Compound, Space group, Functional, Optical dielectric constant
BaZn2TeO6, C2/c, ML-r²SCANh, 3.41